# ML estimates for materials that may not exist (not calculations)

[ML-r2SCAN+rVV10 with HSE06 band edges] InTaO4 (−111) (wolframite structure) with an Ag (111) overlayer: n-type Schottky barrier = 2.2 eV
[ML-r²SCAN] Ru2Si on β-Ga2O3(010): interface energy E_int = 1.8 J m⁻²
[ML-r2SCAN+rVV10] Ca2ZrS4 (I-4), (001) surface: specific surface energy = 0.7 J m⁻²
[ML-r2SCAN with HSE06 band edges] ErS on AlGaN2(000-1) (remark: this method failed a lab check; 4f levels left out): n-type Schottky barrier = 1.4 eV
[ML-HSE06] V3Mn3Si2 (R32): estimated band-gap energy = 0.0 eV
[ML-r²SCAN] ordered Na1.5Li0.5CN2 (R-3) (remark: without LO-TO splitting): ω_max(Γ) = 2094 cm-1
[ML-r2SCAN with HSE06's shift] amorphous Si–Sr–O–N (31.5 at.% Si, 12.9 at.% Sr, 15 at.% O and 40.6 at.% N) (remark: a learned potential made the glass; this method failed a lab check): estimated Tauc-plot optical bandgap = 4.3 eV
[ML-r2SCAN+rVV10 with HSE06 band edges] PbF2 (110) (fluorite structure) with an In (101) overlayer: n-type Schottky barrier = 2.0 eV